Machine-learning estimates, not calculations

Crystal; Functional; Remark; Work of separation [J m⁻²]
zirconium monotelluride (11-20) on a dinickel silicide (001) substrate; estimated r2SCAN+rVV10; -; 2.51
Fddd TiSi2(111) on P4/mbm V3B2(100); estimated r2SCAN+rVV10; -; 4.57
Cu3Al (021) on a chromium (100) substrate; estimated r2SCAN+rVV10; -; 2.77
R-3m SrCN2(01-12) on I-42d MgGeP2(001); estimated r2SCAN+rVV10; -; 0.73
niobium phosphide (001) on a zirconium monosulfide (001) substrate; estimated r2SCAN+rVV10; -; 2.67
iridium oxide (101) on a Ta3AlC2 (0001) substrate; estimated r2SCAN+rVV10; -; 5.66
ruthenium aluminide (100) on a cubic tantalum nitride (100) substrate; estimated r2SCAN+rVV10; -; 6.27
NdHg (100) on a lanthanum copper oxyselenide (100) substrate; estimated r2SCAN+rVV10; this method failed a lab check: work of separation; 1.72
K2PtS2 (001) on a NiSi3P4 (100) substrate; estimated r2SCAN+rVV10; -; 0.35
Ba2PdF6 (100) on a zinc aluminum telluride (100) substrate; estimated r2SCAN+rVV10; -; 0.25
MgPd (110) on a gallium(II) sulfide (0001) substrate; estimated r2SCAN+rVV10; this method failed a lab check: work of separation; 0.6
R-3m CuInO2(11-20) on F-43m CdS(100); estimated r2SCAN+rVV10; -; 0.91
Pm-3m RuAl(110) on P2/c InTaO4(010); estimated r2SCAN+rVV10; this method failed a lab check: work of separation; 1.87
hexagonal cobalt (0001) on a gold (100) substrate; estimated r2SCAN+rVV10; -; 3.29
praseodymium dihydride (110) on an YPt3 (110) substrate; estimated r2SCAN+rVV10; -; 3.53
titanium (0001) on a strontium pyroborate (001) substrate; estimated r2SCAN+rVV10; this method failed a lab check: work of separation; 1.42
FeCo (110) on a Hf5Ge3 (10-11) substrate; estimated r2SCAN+rVV10; -; 3.86
HfRu (111) on a digallium pentatelluride (101) substrate; estimated r2SCAN+rVV10; this method failed a lab check: work of separation; 3.04
Fm-3m CaS(100) on Fm-3m CaF2(111); estimated r2SCAN+rVV10; -; 0.42
Ta4AlC3 (0001) on a bismuth telluride (0001) substrate; estimated r2SCAN+rVV10; this method failed a lab check: work of separation; 2.1
magnesium (10-10) on a molybdenum disilicide (001) substrate; estimated r2SCAN+rVV10; -; 2.13
lithium bromide (100) on a copper tantalum selenide (110) substrate; estimated r2SCAN+rVV10; -; 0.4
Ti-ended Ti2SC (0001)–vanadium (110) interface; estimated r2SCAN+rVV10; this method has passed no lab check, and failed one on pairs that react; 4.57
hafnium diboride (11-20) on a germanium (100) substrate; estimated r2SCAN+rVV10; this method failed a lab check: work of separation; 2.6
Fm-3m Ag(110) on C2/m NiPS3(001); estimated r2SCAN+rVV10; this method failed a lab check: work of separation; 0.82
tantalum carbide (100) on a LaZn (110) substrate; estimated r2SCAN+rVV10; -; 2.26
tungsten diselenide (0001) on a barium magnesium tungstate (111) substrate; estimated r2SCAN+rVV10; -; 0.46
MgAu (110) on a pentamolybdenum trisilicide (110) substrate; estimated r2SCAN+rVV10; -; 2.56
Ti-ended pentatitanium trisilicide (10−11)–cobalt aluminide (110) interface; estimated r2SCAN+rVV10; this method has passed no lab check, and failed one on pairs that react; 3.53
CaAg (001) on a nickel germanide (101) substrate; estimated r2SCAN+rVV10; -; 2.13
iron (100) on a molybdenum mononitride (10-10) substrate; estimated r2SCAN+rVV10; -; 4.2
P63/mmc AlTi4N3(0001) on Fm-3m KCl(100); estimated r2SCAN+rVV10; this method failed a lab check: work of separation; 0.45